Estimates for ideal, clean interfaces

At the surrogate r2SCAN+rVV10 level, the PrH2 (111)/hexagonal BN (0001) interface (remark: this method failed a lab check: work of separation) shows a work of interfacial separation of 0.2 J m⁻².
At the surrogate r2SCAN+rVV10 level, the MoGe2 (001)/tetragonal ZrO2 (101) interface (remark: this method failed a lab check: work of separation) shows a work of interfacial separation of 1.8 J m⁻².
At the surrogate r2SCAN+rVV10 level, the YPt2 (110)/GdScO3 (100) interface (remark: this method failed a lab check: work of separation) shows a work of interfacial separation of 2.1 J m⁻².
According to surrogate r2SCAN+rVV10, P63/mcm Ti5Si3(10-10) on Pm-3m LaZn(100) has a work of interfacial separation of 3.1 J m⁻².
According to surrogate r2SCAN+rVV10, the YP (100)/BaWO4 (001) interface (remark: this method failed a lab check: work of separation) has a work of interfacial separation of 1 J m⁻².
At the surrogate r2SCAN+rVV10 level, the Mo2N (001)/BeF2 (01-11) interface (remark: this method failed a lab check: work of separation) shows a work of interfacial separation of 0.9 J m⁻².
According to surrogate r2SCAN+rVV10, the YB6 (110)/Pd3Te2 (010) interface has a work of interfacial separation of 2.5 J m⁻².
At the surrogate r2SCAN+rVV10 level, the TiAl3 (001)/RbNdO2 (10-14) interface (remark: this method failed a lab check: work of separation) shows a work of interfacial separation of 1.3 J m⁻².